Machine-learning estimates, not calculations

Crystal & Method & Remark & Work of separation per unit area [J/m2] \\
\hline
Ca4Sb2O(001)/phosphorus(010) interface & ML-r2SCAN+rVV10 & - & 0.5 \\
hafnium(0001)/gallium arsenide (110) interface & ML-r2SCAN+rVV10 & this method failed a lab check: work of separation & 2.7 \\
LaZn(110)/Nb3Si2(100) interface & ML-r2SCAN+rVV10 & - & 2.8 \\
ZrIr3(100)/platinum(111) interface & ML-r2SCAN+rVV10 & - & 5.3 \\
hexagonal cobalt(10-10)/chromium aluminum carbide (0001) interface & ML-r2SCAN+rVV10 & - & 5.1 \\
ZnPtF6(12-32)/CaMg2Bi2(0001) interface & ML-r2SCAN+rVV10 & - & 2 \\
Sr2In2O5(100)/Mg3NF3(100) interface & ML-r2SCAN+rVV10 & - & 1.4 \\
silver tetrafluoroaurate (100)/Cs2PtC2(10-10) interface & ML-r2SCAN+rVV10 & - & 0.9 \\